Surrogate-model predictions

C2/m TaAs₂(20-1) grown on R-3m BaTiF₆(11-20)
functional: ML-predicted r²SCAN+rVV10
remark: this method failed a lab check: work of separation
work of separation: 0.3 J/m²

Cmcm TiSi₂(010) grown on I-42m Cu₂CdSiTe₄(110)
functional: ML-predicted r²SCAN+rVV10
remark: this method failed a lab check: work of separation
work of separation: 1.5 J/m²

P-3m1 Sc2C(0001) on P-62m TaN(11-20)
functional: ML-predicted r²SCAN+rVV10
work of separation: 4.2 J/m²

Pm-3n V₃Ge(100) grown on I4/mmm TiGa₃(112)
functional: ML-predicted r²SCAN+rVV10
work of separation: 3.2 J/m²

R-3m SrNiF₆(10-10) grown on Fm-3m CaO(100)
functional: ML-predicted r²SCAN+rVV10
work of separation: 0.8 J/m²

P2₁/c PrCuS₂(001) grown on Pnnm CaBr₂(100)
functional: ML-predicted r²SCAN+rVV10
work of separation: 0.6 J/m²

P2₁/m Nb₂Se₃(10-1) grown on Fd-3m Lu₂Sn₂O₇(110)
functional: ML-predicted r²SCAN+rVV10
remark: this method failed a lab check: work of separation
work of separation: 1 J/m²

Cmc2₁ Zn₂PN₃(100) grown on Pnma PbBr₂(001)
functional: ML-predicted r²SCAN+rVV10
work of separation: 0.5 J/m²

Fm-3m Co₂MnAl(110) grown on Pm-3m BaSnO₃(100)
functional: ML-predicted r²SCAN+rVV10
remark: this method failed a lab check: work of separation
work of separation: 2.5 J/m²

Pmmn Cu₃Sn(001) grown on P6₃/mmc Be(10-11)
functional: ML-predicted r²SCAN+rVV10
work of separation: 2.2 J/m²

Fd-3m TiW(111) [bcc (111)] on F-43m ZnS(111)A
functional: ML-predicted r²SCAN+rVV10
remark: this method failed a lab check: work of separation
work of separation: 2.8 J/m²

P6/mmm NbAu₂(10-10) grown on Cmcm NbB(001)
functional: ML-predicted r²SCAN+rVV10
work of separation: 5.2 J/m²